# Predictions of a model fitted to DFT for possibly hypothetical materials (not calculations)

Calculations on a cubic cadmium sulfide (100)/Bi2Se3O10 (110) heterostructure with ML-r²SCAN+rVV10 with HSE06 band edges yield a valence offset (film less substrate) of 1.83 eV.
Calculations on a pair of Ga_Co and Co_Ga antisite defects in intermetallic Nd8CoGa3 (P63mc) (charge: 0) with ML-DFT-r2SCAN yield an energy to exchange two nearby atoms of 0.61 eV.
With ML-r²SCAN+rVV10, we obtain for non-crystalline As54Ge19Te27 (remark: a learned potential made the glass) a density of 5.12 g/cm³.
With ML-r²SCAN+rVV10, we obtain for yttrium dihydride (111) covered by barium tungstate (001) (remark: this method failed a lab check) a work of separation of 1.04 J/m².
Calculations on amorphous Si68Ta22Al10 oxide with an ML model of a learned potential yield a density of 3.27 g/cm³.
Calculations on monolayer BiOBr on Sn(100) with ML-r²SCAN+rVV10 yield a unrelaxed work of separation of 0.28 J/m².
With ML-r²SCAN with HSE06 band edges, we obtain for an YNi3/SiGe (001) stack (remark: this method failed a lab check) an electron barrier of 0.42 eV.
With ML-r²SCAN+rVV10, we obtain for a (001)-oriented surface of copper zinc telluride (CuZnTe2) (I-42d) a work function of 5.47 eV.
With ML-DFT-r2SCAN, we obtain for the (110) surface of NbNiOs (Cmcm) a work function of 4.32 eV.
Calculations on KBa2HfTaO7 (P4/nmm) with ML-DFT-r2SCAN yield a hole mass of 2.51 m_e.
With an ML model of a dielectric-dependent hybrid + spin-orbit coupling, we obtain for β-AlIn0.5Ga0.5O3/β-AlIn0.25Ga0.75O3 on β-Ga2O3(010) (remark: this method failed a lab check) an electron barrier from the first layer into the second of 0.60 eV.
With ML-DFT-r2SCAN, we obtain for Ba6PbCo2W3O18 (P-3m1) a shear modulus of 55 GPa.
Calculations on AlInN2 (100) [wurtzite (11-20)] covered by Nb3B4 (001) with ML-r²SCAN+rVV10 (remark: this method failed a lab check) yield a work of separation of 3.27 J/m².
Calculations on titanium (10-10) deposited on KErTe2 (0001) with ML-r²SCAN+rVV10 with HSE06 band edges (remark: this method failed a lab check; 4f levels left out) yield an electron barrier of 1.81 eV.
Calculations on non-crystalline As29Ga26S28Si17 with ML-r²SCAN+D3 (remark: a learned potential made the glass) yield a formation energy of -0.34 eV/atom.
Calculations on Na3SbTe3 (R-3) with ML-DFT-r2SCAN yield a hole mass of 2.04 m_e.
Calculations on non-crystalline Si0.51Al0.49OxNy (N/(N+O) = 0.4) with ML-DFT-r2SCAN (remark: a learned potential made the glass) yield a predicted gap with tail states of 3.42 eV.
Calculations on largely disordered Ni3Zr on amorphous SiO2 with ML-DFT-r2SCAN (remark: a learned potential made the glass; this method failed a lab check) yield an effective work function of 3.80 eV.
With an ML model of a dielectric-dependent hybrid + spin-orbit coupling, we obtain for the junction between β-Ga1.5In0.5O3 and β-Al0.25In0.25Ga1.5O3, (010) orientation, at the in-plane lattice constant of β-Al0.5In0.5GaO3 (remark: this method failed a lab check) a hole barrier from the first layer into the second of -0.01 eV.
Calculations on Ba2H3Cl (P-3m1) with ML-DFT-HSE06 yield a predicted band gap of 3.12 eV.
Calculations on intermetallic Zn3Rh2Cu (P4/mmm) with ML-DFT-r2SCAN yield a predicted band gap of 0.00 eV.
Calculations on CsPO3 (P21/c) with ML-DFT-r2SCAN yield a static dielectric constant of 6.14.
With ML-r²SCAN+rVV10, we obtain for a (100)-oriented surface of rubidium barium uranium oxide (RbBaUO4) (I4mm) an ionization potential of 2.23 eV.
Calculations on sodium (100) deposited on YAG (110) with ML-r²SCAN+rVV10 with HSE06 band edges (remark: this method failed a lab check) yield an electron barrier of 1.58 eV.
With ML-r²SCAN+U and HSE06, we obtain for magnesium vanadium oxide (MgV5O10) (P1) a static dielectric constant of 17.2.
With ML-r²SCAN with HSE06 band edges, we obtain for Tm_Sc in yttrium scandium nitride (Y4ScN5) (I4/m) (remark: further charges may be stable; 4f levels left out) a transition level above valence band (+1/0) of 0.01 eV.
Calculations on Cu6Ni3S6Br4Cl2O18 (Pmn21) with ML-r²SCAN+rVV10 yield a hole mass of 6.4 m_e.
With ML-DFT-r2SCAN, we obtain for intermetallic SrMg2Cu (Cmcm) a formation energy of -0.08 eV/atom.
Calculations on a pair of Ga_Cs and Cs_Ga antisite defects in cesium yttrium gallium selenide (Cs6Y2Ga2Se9) (C2/m) (charge: 0) with ML-r²SCAN+rVV10 yield an energy to exchange two nearby atoms of 2.83 eV.
Calculations on ScHfCuAl3 (P-3m1) with ML-DFT-r2SCAN yield a shear modulus of 86 GPa.
With ML-DFT-r2SCAN, we obtain for Bi3SbS6 (P21/m) (remark: without LO-TO splitting) a highest zone-center phonon of 312 cm-1.
Calculations on K6Fe3W4N11 (P1) with ML-DFT-r2SCAN yield a resistivity at 300 K of 131 μΩ cm.